Rough figures, taken from calculations and perturbed at random.

For a bilayer with bismuth telluride on top of zirconium nitride iodide, we find the approximate r2SCAN+rVV10 with HSE06 band edges electron barrier from the lower sheet into the upper to be -0.9 eV.
This section concerns a bilayer with lead iodide on top of zirconium nitride iodide, whose electron barrier from the lower sheet into the upper in approximate r2SCAN+rVV10 with HSE06 band edges is about 0.1 eV.
If you need the electron barrier from the lower sheet into the upper for a bilayer with ZrSeS on top of HfSSe, approximate r2SCAN+rVV10 with HSE06 band edges gives -0.35 eV.
Going by approximate r2SCAN+rVV10 with HSE06 band edges, the electron barrier from the lower sheet into the upper for a bilayer with platinum ditelluride on top of hafnium diselenide (remark: unreliable, as it has next to no gap) should be about 0.84 eV.
With the approximate r2SCAN+rVV10 with HSE06 band edges functional, the electron barrier from the lower sheet into the upper for a bilayer with In2Se3-oct on top of HfSeS works out to about -0.52 eV.
For WSTe on ZrS2 (remark: unreliable, as it has next to no gap), approximate r2SCAN+rVV10 with HSE06 band edges gives the electron barrier from the lower sheet into the upper as 1.10 eV.
Our approximate r2SCAN+rVV10 with HSE06 band edges estimate of the electron barrier from the lower sheet into the upper for a bilayer with tin diselenide on top of HfSeS is about -0.3 eV.
In the case of a bilayer with Mo0.75W0.25S2 on top of tungsten disulfide, the electron barrier from the lower sheet into the upper from approximate r2SCAN+rVV10 with HSE06 band edges is -0.08 eV.
Going by approximate r2SCAN+rVV10 with HSE06 band edges, the electron barrier from the lower sheet into the upper for a bilayer with tungsten sulfoselenide on top of Mo0.75W0.25S2 should be 0.0 eV.
Method: approximate r2SCAN+rVV10 with HSE06 band edges; property: electron barrier from the lower sheet into the upper; structure: a bilayer with hafnium trisulfide on top of gallium(II) sulfide; value: -0.93 eV.
The approximate r2SCAN+rVV10 with HSE06 band edges prediction for the electron barrier from the lower sheet into the upper of a bilayer with BiBrTe on top of bismuth oxybromide is about -0.29 eV.
At the approximate r2SCAN+rVV10 with HSE06 band edges level, the electron barrier from the lower sheet into the upper for a bilayer with PtTeS on top of Mo0.75W0.25Se2 is -2.0 eV.
With exchange and correlation described by approximate r2SCAN+rVV10 with HSE06 band edges, the electron barrier from the lower sheet into the upper for a bilayer with CdPSe3 on top of tungsten disulfide is about -0.47 eV.
In the case of PbI2 on PtSe2, the electron barrier from the lower sheet into the upper from approximate r2SCAN+rVV10 with HSE06 band edges is -0.35 eV.
